## Sc2Rh4Ir2C (No. 139)
ML-DFT (r2SCAN) results
magnetic moment per atom: 0.000 Bohr magnetons per atom

## Fe4Ni5Hg (No. 38)
ML-DFT (r2SCAN) results
magnetic moment per atom: 1.494 Bohr magnetons per atom

## BaZrGaTe4Rh2 (No. 1)
ML-r2SCAN+rVV10 results
magnetic moment per atom: 0.000 Bohr magnetons per atom

## EuSe (No. 225)
ML-r2SCAN+rVV10 results
magnetic moment per atom: 2.340 Bohr magnetons per atom

## AgUVO6 (P21/c)
ML-DFT (r2SCAN) results
magnetic moment per atom: 0.000 Bohr magnetons per atom

## Al3Ge12SbN18 (C2/c)
ML-DFT (r2SCAN) results
magnetic moment per atom: 0.000 Bohr magnetons per atom

## Sc6MgAl (No. 123)
ML-DFT (PBEsol) results
magnetic moment per atom: 0.026 Bohr magnetons per atom

## zinc-blende TlP
ML-DFT (PBEsol) results
magnetic moment per atom: 0.000 Bohr magnetons per atom